Machine-learning estimates, not calculations

estimated HSE06 gives the F_Se-Sr_W complex in 2H-WSe2 (remark: shallow levels aren't counted) a (-1/-2) level measured from the valence band maximum of 0.95 eV.
ML-estimated HSE06 gives a Sr_Hf substitution beside Na substituting for Hf in monoclinic HfO2 (P21/c) (remark: shallow levels aren't counted) a -3/-5 level, VBM-referenced of 2.54 eV.
estimated HSE06 gives a single C vacancy and Ba occupying one Si site side by side in 3C-SiC (remark: shallow levels aren't counted) a transition level for +1/0 relative to the VBM of 0.87 eV.
estimated HSE06 predicts that the nearest-neighbour configuration of an extra Co atom between lattice sites and Mn at a site normally held by Al in wurtzite AlN (P63mc) (remark: shallow levels aren't counted) has an energy of the +2/+1 transition above the valence band top of 1.19 eV.
surrogate HSE06 gives the nearest-neighbour configuration of Cu substituting for Al and C occupying one Al site in α-Al2O3 (remark: shallow levels aren't counted) a +1/0 level, VBM-referenced of 1.36 eV.
ML-predicted HSE06 gives a complex of Re in place of one Ga atom and an Y atom occupying a Ga site in wurtzite GaN (remark: shallow levels aren't counted) a thermodynamic charge transition level (+3/+2) from the valence band of 0.63 eV.
ML-estimated HSE06 predicts that the nearest-neighbour pair of the Li_Si substitutional defect and As substituting for Si in alpha-quartz SiO2 (remark: shallow levels aren't counted) has a thermodynamic charge transition level (-1/-2) from the valence band of 3.35 eV.
ML-predicted HSE06 predicts that substitutional Ti on the Hf site adjacent to Cl occupying one O site in hafnon, HfSiO4 (remark: shallow levels aren't counted) has a -1/-3 level, VBM-referenced of 6.83 eV.
ML-estimated HSE06 gives a complex of a hydrogen atom at an interstitial site and a sodium interstitial in silicon (remark: shallow levels aren't counted) a +2/0 level, VBM-referenced of 0.14 eV.
surrogate HSE06 predicts that an As atom occupying a C site next to a Co atom at an interstitial site in diamond (C) (remark: shallow levels aren't counted) has a 0/-1 level relative to the VBM of 5.23 eV.
estimated HSE06 gives a nearest-neighbor pair of N in place of one O atom and Cu substituting for Zr in monoclinic ZrO2 (P21/c) (remark: shallow levels aren't counted) a 0/-2 charge-state transition energy above the VBM of 2.63 eV.